Estimated by a model fitted to DFT

1. B4 ZnO, nearest-neighbour pair of Fe at an interstitial site and the Be-on-Zn substitution: surrogate HSE06 complex binding energy, Be_Zn(0) + Fe_i(+3) → Be_Zn–Fe_i(+3) 0.8 eV
2. InGaZnO4 [P2/m], Mn_Ga substitution next to a H_i interstitial, an ordered alloy: ML-predicted HSE06 energy gain upon Mn_Ga(+1) + H_i(+1) → Mn_Ga–H_i(+2) -0.28 eV
3. BN [F-43m], 1NN complex of W substituting for B with S occupying one N site: estimated HSE06 (remark: shallow levels aren't counted) E(+2/+1) − E_VBM 3.07 eV
4. monoclinic HfO2 [P21/c], one Mn atom in an interstitial position and one Lu atom in place of a host Hf atom on neighbouring sites: ML-estimated HSE06 complex binding energy with E_F at mid-gap 0.6 eV
5. fluorite CaF2, N_F-O_F pair: ML-estimated HSE06 defect-pair binding energy for N_F(-2) + O_F(-1) → N_F–O_F(-3) -0.9 eV
6. baddeleyite (ZrO2), C replacing a Zr atom next to a Na atom at an interstitial site: estimated HSE06 (remark: shallow levels aren't counted) transition level above valence band (-1/-3) 4.43 eV
7. C [Fd-3m], vacancy of C next to interstitial Cl: ML-HSE06 (remark: shallow levels aren't counted) 0/-1 charge-state transition energy above the VBM 2.89 eV
8. rutile TiO2 [P42/mnm], substitutional Ge on the Ti sublattice paired with Si replacing a Ti atom: ML-HSE06 binding energy (positive if they attract) (Ge_Ti(0) + Si_Ti(0) → Ge_Ti–Si_Ti(0)) 0 eV
9. α-Al2O3, complex of Te substituting for O and a single Fe atom replacing Al at nearest-neighbour separation: estimated HSE06 (remark: shallow levels aren't counted) transition level above valence band (+2/+1) 1.61 eV
10. CuAu-I ordered InGaAs2, B_In-Nb_In pair, an ordered alloy: ML-HSE06 pair binding energy (B_In(0) + Nb_In(0) → B_In–Nb_In(0)) 0.04 eV
11. bixbyite Sc2O3, N on O's site next to interstitial Co: ML-estimated HSE06 (remark: shallow levels aren't counted) 0/-1 level, VBM-referenced 5.11 eV
12. diamond cubic Si, Sn on the Si sublattice next to the K interstitial: estimated HSE06 defect-pair binding energy for Sn_Si(0) + K_i(+1) → Sn_Si–K_i(+1) 0.1 eV
13. bixbyite In2O3 [Ia-3], C_In-Cl_O pair: ML-HSE06 (remark: shallow levels aren't counted) +1/0 charge-state transition energy above the VBM 2.58 eV
14. tetragonal SrTiO3, W on the Sr sublattice paired with a single Li atom replacing Ti at nearest-neighbour distance: ML-estimated HSE06 binding energy (positive if they attract) (Li_Ti(-3) + W_Sr(+4) → Li_Ti–W_Sr(+1)) 0.96 eV
15. MgO [Fm-3m], 1NN complex of the Ni interstitial with Mn occupying one Mg site: surrogate HSE06 binding energy (attraction positive) for Mn_Mg(+2) + Ni_i(+2) → Mn_Mg–Ni_i(+4) -1.62 eV
16. zinc-blende GaP [F-43m], interstitial C and Hf on the Ga sublattice on neighbouring sites: estimated HSE06 binding energy (positive if they attract) (Hf_Ga(+1) + C_i(-1) → Hf_Ga–C_i(0)) 0.96 eV